ML estimates:

ML-r²SCAN, without spin-orbit coupling, over all directions run on Ge12As4N12BrF31 in P1 finished: electron effective mass = 0.86 m_e
ML-r²SCAN+rVV10 run on PuPdRbS3 in P21/m finished: predicted band gap = 0.00 eV
ML-DFT-r2SCAN run on WScAs3 in C2/m, one scandium and one arsenic atom with their lattice sites swapped, charge: 0 finished: energy to exchange two nearby atoms = 2.76 eV
ML-r²SCAN with HSE06's shift run on amorphous silicon-arsenic-selenium (31 at.% Si, 13 at.% As and 56 at.% Se) (remark: a learned potential made the glass; this method failed a lab check) finished: predicted Tauc gap = 2.24 eV